1L ZrS3 contacted by Td-WTe2; ML-r²SCAN+rVV10 with HSE06 band edges (remark: this method failed a lab check); n-type barrier height: 0.20 eV
AgIn3As2Se2 [#115], strontium substituting for silver; ML-r²SCAN+rVV10 with HSE06 band edges (remark: further charges may be stable); ε(0/+1) − Ev: 0.48 eV